Surrogate-model predictions for materials that may not exist (not first-principles results):

At the ML-r2SCAN meta-GGA level, cubic MgAl3 (space group Pm-3m) shows a room-temperature resistivity of 3.5 μΩ·cm.
At the ML-r2SCAN meta-GGA level, triclinic YLuAl2Ir2 (space group P1) shows a room-temperature resistivity of 51 μΩ·cm.